Surrogate-model predictions

compound	system	theory	binding energy (positive if they attract) (Fermi level at mid-gap) [eV]
monoclinic HfO2	complex of indium substituting for hafnium and a nitrogen interstitial	ML-HSE06	-0.02